## Pm-3m ZrIr3(100) on Fd-3m MgAl2O4(100)
ML-r2SCAN+rVV10 results
remark: this method failed a lab check
work of separation: 2.68 J/m²

## triclinic HfZrO4 (001) [baddeleyite (001)]/hexagonal CdS (11-20)
ML-r2SCAN+rVV10 results
remark: this method failed a lab check
work of separation: 0.78 J/m²